Task: estimate the ML-r2SCAN+rVV10 result for a neutral Ag vacancy in Ag2CrAsSe4 [I-42m] (Ag-rich).
Answer: formation energy 0.19 eV

Task: estimate the ML-r2SCAN with HSE06 band edges result for an O-on-P substitution (O$_{P}$) in ZnP$_{2}$ [P4$_{3}$2$_{1}$2, #96] (remark: further charges may be stable).
Answer: transition level above valence band (+1/0) 1.10 eV

Q: What does ML-r2SCAN+rVV10 give for CsCuBrCl [Cmcm]?
A: The hole mass is 3.13 m_e.

Task: estimate the ML-r2SCAN+rVV10 result for the Ni$_{5}$Ge$_{3}$(100)/indium oxide (110) interface (remark: this method failed a lab check).
Answer: work of separation 1.98 J/m²